A fitted model's guesses for known or invented materials:

[ML-r2SCAN+U] orthorhombic Mg3PbV4F16 (space group Cmm2, no. 35): estimated band gap with SOC = 0.99 eV
[ML-r2SCAN] monoclinic NaIn14Pt16 (space group C2/m, no. 12): estimated band gap with SOC = 0.00 eV